# Learned estimates of DFT results for possibly hypothetical materials (not simulated directly)

| Formula | Symmetry | Method | Remark | Result |
|---|---|---|---|---|
| amorphous Ti66Zr34 oxide | - | ML-r2SCAN+rVV10 | a learned potential made the glass | formation energy relative to the pure elements -3.4 eV/atom |
| Na4Cr3UO14 | P-1, #2 | ML-r2SCAN+rVV10 | - | bulk modulus K 35 GPa |